MgP4Pd3Ru3 in P-6m2, No. 187 / ML-r2SCAN / plasma frequency: 3.04 eV
Au4Ta3 in P1, No. 1 / ML-r2SCAN / plasma frequency: 3.64 eV
Ba3Sr2Ga2 in C2/m / ML-r2SCAN / plasma frequency: 1.68 eV
N27Na8Zr18 in P-3m1, No. 164 / ML-r2SCAN / plasma frequency: 1.38 eV
Hf2IrTi3 in P63/mmc, No. 194 / ML-r2SCAN / plasma frequency: 2.48 eV
YAlGa in P-6m2 / ML-r2SCAN / plasma frequency: 4.70 eV
AsV2 in Cmce, No. 64 / ML-r2SCAN / plasma frequency: 2.25 eV
Fe4MnTi in P3m1, No. 156 / ML-r2SCAN / plasma frequency: 3.37 eV
C2Co2LaY in Cm, No. 8 / ML-r2SCAN / plasma frequency: 1.56 eV
Mn2Ga8Ru5Pt5 in P4/mmm / ML-r2SCAN / plasma frequency: 3.72 eV
Al14Ta in P42/mnm, No. 136 / ML-r2SCAN / plasma frequency: 4.47 eV
Ba3CoNi3Sn2Sr9 in P4/mmm, No. 123 / ML-r2SCAN / plasma frequency: 1.71 eV